Machine-learning estimates, not calculations

[ML-r²SCAN+rVV10] YPt3(111) (Pm-3m)/V5Si3(101) (I4/mcm): separation work = 3.89 J/m²
[ML-r²SCAN+rVV10] Fm-3m Cu(111) on I41md TaP(103): separation work = 2.91 J/m²
[ML-r²SCAN+rVV10] Pb(111)/LaOCl(001) (remark: this method failed a lab check: a work of adhesion's change between two substrates): ideal work of separation (W_sep) = 0.29 J/m²
[ML-r²SCAN+rVV10] CdCl2(0001) (R-3m)/Xe(111) (Fm-3m): separation work = 0.11 J/m²
[ML-r²SCAN+rVV10] Pd3Sn(100) (Pm-3m)/SrCN2(01-12) (R-3m) (remark: this method failed a lab check: work of separation): separation work = 0.96 J/m²
[ML-r²SCAN+rVV10] Ni2B(110) (I4/mcm)/CaO2H2(0001) (P-3m1) (remark: this method failed a lab check: work of separation): separation work = 0.64 J/m²
[ML-r²SCAN+rVV10] ZrRu(100) (Pm-3m)/W(111) (Im-3m): separation work = 5.5 J/m²
[ML-r²SCAN+rVV10] Li(100) (Im-3m)/ScSi(111) (Cmcm): separation work = 1.39 J/m²
[ML-r²SCAN+rVV10] LaNi2(110) (Fd-3m)/ZrW2(110) (Fd-3m): separation work = 4.53 J/m²
[ML-r²SCAN+rVV10] Cr2AlC(0001) (P63/mmc)/OsSi(100) (P213) (remark: this method failed a lab check: work of separation): separation work = 5.3 J/m²
[ML-r²SCAN+rVV10] Pm-3m ZrRh3(110) on Pnma Pd3B(001): separation work = 3.98 J/m²
[ML-r²SCAN+rVV10] Cmce FeSi2(110) on Pmn21 Cu2CdGeS4(010): separation work = 1.25 J/m²
[ML-r²SCAN+rVV10] TiTe2(0001) (P-3m1)/BaPdS2(010) (Cmcm) (remark: this method failed a lab check: work of separation): separation work = 0.42 J/m²
[ML-r²SCAN+rVV10] P4/mmm TiAl(001) on P63/mmc Be(0001): separation work = 4.2 J/m²
[ML-r²SCAN+rVV10] I-42d SiO2(100) on P63/mmc LiNbO2(0001): separation work = 1.27 J/m²
[ML-r²SCAN+rVV10] Fd-3m ZrW2(100) on I4/mcm W2B(101): separation work = 5.36 J/m²
[ML-r²SCAN+rVV10] Pm-3m LaSn3(110) on Fd-3m ScNi2(100): separation work = 2.87 J/m²
[ML-r²SCAN+rVV10] LuRh2(111) (Fd-3m)/BaAl2O4(0001) (P6322) (remark: this method failed a lab check: work of separation): separation work = 3.63 J/m²
[ML-r²SCAN+rVV10] Fm-3m Pd(111) on P63/mmc Na3Sb(0001) (remark: this method failed a lab check: work of separation): separation work = 1.48 J/m²
[ML-r²SCAN+rVV10] ThIr5(0001) (P6/mmm)/MoC(10-10) (P-6m2): separation work = 5.08 J/m²
[ML-r²SCAN+rVV10] I4/mmm VNi3(001) on Fddd RuAl2(001) (remark: this method failed a lab check: work of separation): separation work = 4.5 J/m²
[ML-r²SCAN+rVV10] Nb2AlC(0001) (P63/mmc)/GaGeTe(0001) (R-3m) (remark: this method failed a lab check: work of separation): separation work = 1.63 J/m²
[ML-r²SCAN+rVV10] P63/mmc Co(0001) on P63/mcm Y5Si3(0001): separation work = 3.13 J/m²
[ML-r²SCAN+rVV10] F-43m NiMnSb(111) on P-3m1 MgO2H2(0001) (remark: this method failed a lab check: work of separation): separation work = 0.7 J/m²